# Approximate values from a learned model for possibly hypothetical materials (not simulated directly)

(010)-oriented Pd35Sc7Te12 surface (C2/m, monoclinic) by ML-RPBE => H adsorption energy (RPBE) -0.31 eV
Ag2HgSiSeS3 (Cm), (010) surface by ML-RPBE => H adsorption energy (RPBE) 0.54 eV
(001)-oriented CaGaN surface (P42/mmc, tetragonal) by ML-BEEF-vdW, on RPBE's structures => O adsorption energy (BEEF-vdW) -0.48 eV
Mo4Zn3Ge (Im-3m), (110) surface by an ML model of the study of adsorption in HSE06+D4 (starting from r2SCAN's structures) => E_ads(F) from HSE06+D4 -1.29 eV
(131)-oriented As2Ir2NiSb surface (Cmmm, orthorhombic) by ML-r2SCAN => CO adsorption energy (r2SCAN) -1.78 eV
(2-10)-oriented Ag13Li2 surface (P-1, triclinic) by ML-BEEF-vdW, on RPBE's structures => S adsorption energy (BEEF-vdW) -1.07 eV
(001)-oriented Fe40SbW7 surface (Cm, monoclinic) by ML-RPBE => H adsorption energy (RPBE) -0.51 eV
(101)-oriented B6Fe2Mg surface (Immm, orthorhombic) by ML-RPBE => H adsorption energy (RPBE) -0.55 eV
Ag2HgSiTeS3 (Cm), (010) surface by ML-RPBE => ΔE_ads(OH) at the RPBE level 0.26 eV
(110)-oriented Ga2Ho3 surface (I4/mcm, tetragonal) by ML-r2SCAN => H2O adsorption energy (r2SCAN) -1.18 eV
La8Sc8TlIn7O4 (P4mm), (100) surface by ML-RPBE => S adsorption energy (RPBE) -3.37 eV
(110)-oriented Nb5Te4 surface (I4/m, tetragonal) by ML-RPBE => N adsorption energy (RPBE) 0.42 eV
(100)-oriented Hf3Pd4Rb4 surface (Pm, monoclinic) by ML-RPBE => H adsorption energy (RPBE) -0.28 eV
(010)-oriented AuBaTe4 surface (P2/c, monoclinic) by an ML model of the study of adsorption in HSE06 (starting from r2SCAN's structures) => adsorption energy E_ads of F at the HSE06 level 0.28 eV
(100)-oriented BFeMo surface (Pnma, orthorhombic) by an ML model of the study of adsorption in HSE06+D4 (starting from r2SCAN+rVV10's structures) => E_ads(S) from HSE06+D4 -3.00 eV
(110)-oriented AlRu4 surface (I4/m, tetragonal) by ML-RPBE => ΔE_ads(CO) at the RPBE level -1.76 eV
(001)-oriented Mo2Ti2Zr surface (I4/mmm, tetragonal) by ML-r2SCAN => CH3 adsorption energy (r2SCAN) -0.14 eV
(131)-oriented C2Nb2V surface (C2/c, monoclinic) by an ML model of the study of adsorption in HSE06+D4 (starting from r2SCAN's structures) => E_ads(H) from HSE06+D4 -1.20 eV
(100)-oriented As4Lu2O13 surface (P21/c, monoclinic) by ML-RPBE => ΔE_ads(COOH) at the RPBE level 0.20 eV
(001)-oriented Co2ErFe2Zn surface (Cmm2, orthorhombic) by ML-r2SCAN => ΔE_H* (r2SCAN) -0.78 eV
(001)-oriented TeV2 surface (P4/nmm, tetragonal) by ML-r2SCAN => ΔE_O* (r2SCAN) 1.68 eV
Zr5O3 (Cmc21), (010) surface by an ML model of the study of adsorption in HSE06+D4 (starting from r2SCAN+rVV10's structures) => E_ads(S) from HSE06+D4 -3.64 eV
Li8BN3 (C2/m), (001) surface by ML-r2SCAN => ΔE_O* (r2SCAN) -1.47 eV
(210)-oriented FePTi surface (Pnma, orthorhombic) by an ML model of the study of adsorption in HSE06+D4 (starting from r2SCAN's structures) => E_ads(Cl) from HSE06+D4 -1.96 eV
(102)-oriented Ag2CaGeSe4 surface (I-42m, tetragonal) by ML-r2SCAN => CH3 adsorption energy (r2SCAN) 0.84 eV
(110)-oriented OPbRa3 surface (Pm-3m, cubic) by ML-RPBE => C adsorption energy (RPBE) 3.85 eV
(001)-oriented N30Pd8Zr33 surface (P-1, triclinic) by an ML model of the study of adsorption in HSE06+D4 (starting from r2SCAN's structures) => E_ads(H) from HSE06+D4 -0.39 eV
(001)-oriented Ca2SiZn surface (P21/m, monoclinic) by an ML model of the study of adsorption in HSE06+D4 (starting from r2SCAN's structures) => E_ads(H) from HSE06+D4 -0.51 eV
SbCuP2Se6 (R-3), (0001) surface by ML-RPBE => ΔE_ads(OH) at the RPBE level 1.37 eV
(010)-oriented Ba4OSbSn surface (Cmcm, orthorhombic) by ML-RPBE => N adsorption energy (RPBE) 0.55 eV
(001)-oriented Ag5Ca4Y surface (P4/mmm, tetragonal) by ML-RPBE => S adsorption energy (RPBE) -2.93 eV
(100)-oriented GeNa2S3 surface (Cmc21, orthorhombic) by an ML model of the study of adsorption in HSE06 (starting from r2SCAN's structures) => adsorption energy E_ads of H at the HSE06 level 1.31 eV